ML-r2SCAN meta-GGA predicts that Hg4SeF (P2_1/m, #11) has a predicted Eg of 0.00 eV. ML-r2SCAN meta-GGA predicts that La2Mg6Cd4FeRh4 (P6/mmm, #191) has a predicted Eg of 0.00 eV. ML-r2SCAN meta-GGA predicts that potassium nitrate (Pnma, #62) has a predicted Eg of 3.77 eV. ML-r2SCAN meta-GGA gives AgCu2SbS4 (Pmn2_1, #31) a predicted Eg of 0.13 eV.